Estimates, from a fitted model

Table. ML-estimated specific resistance [μΩ cm].
BaCo2Ga9 | 26.1
SrRuS3 | 415
SmIn2Ru2 | 55
Y0.9Zr0.1 | 104
Tm0.9Dy0.1Ni2B2C | 50
Sm2Mn14Co3 [R-3m] | 160
Zr3Fe4P3 | 183
DyOs3B | 102
Si0.2Sn0.8 [R-3m] | 36.3
BPt2 | 20.1
YbAl4Co | 43.1
Ti2Pb5 [P4/mbm] | 118
Rb5Ba3N [Pnma] | 72
Si2Te [Fm-3m] | 66
AgBi2 | 53
NdGePb | 76
BaCo2As1.2P0.8 | 61
Sm2Fe4Si4B | 148
Hf0.29Nb0.71B2 [P6/mmm] | 12.6
Sr2Re3Li9 | 68
Rb5Tl3Zn | 126
LaSnAg | 107
Gd2Si3Co [P63/mmc] | 116
Co0.2Rh0.8 | 9.0